| Crystal | Space group | Functional | Universal anisotropy index A^U |
|---|---|---|---|
| Ca2YIn3Cu3Ag3 | C2/m | ML-r2SCAN | 0.88 |
| trigonal Ca1 Cr2 Cu1 O8 | P-3, No. 147 | ML-r2SCAN | 1.10 |
| orthorhombic Ca1 La5 Zn6 | Cmmm, No. 65 | ML-r2SCAN | 0.54 |
| BaRh4B4 | P42/nmc | ML-r2SCAN | 0.56 |
| monoclinic As2 Mn2 O7 | C2/m, No. 12 | ML-r²SCAN+U | 0.79 |
| monoclinic Ta2 Zn3 | C2/m, No. 12 | ML-r2SCAN | 1.38 |
| TiNb5Sb2 | Pnma | ML-r2SCAN | 0.224 |
| cubic As4 Ni2 Sn4 Ti2 Zr7 | Fm-3m, No. 225 | ML-r2SCAN | 0.167 |
| La3Zn4Ge4 | Immm | ML-r2SCAN | 0.216 |
| tetragonal Al1 Si2 Sn1 Sr1 | I-4m2, No. 119 | ML-r2SCAN | 1.57 |
| hexagonal Co1 Cu1 F6 Mg1 | P63/m, No. 176 | ML-r²SCAN+U | 0.44 |
| SrCuGaP2 | P21/c | ML-r²SCAN+rVV10 | 0.72 |